Neural-network predictions for materials that may not exist.

Crystal  Space group  Functional  Result
PdBe₂Ca₂Rb₁₂I₂₂  P4bm  ML-r2SCAN  predicted band gap 1.23 eV
Pd(111)/GaN(10−10)  -  ML-r²SCAN+rVV10 with HSE06 band edges  electron barrier 1.77 eV